Estimates, from a fitted model

For each compound: ML-estimated formation energy [eV per atom]; ML-estimated atomic volume [Å³]
Rb6TeO6 is -1.61 22
PdMnO3 is -1.33 10.6
cerium diphosphide is -1.23 21
Mg13Co41 is -0.05 12.7
PdRuF6 is -1.74 13.4
AgTe2Br5 is -0.39 31
MnNi2 is -0.13 11.9
Zn3H4As2O10 is -1.48 11.0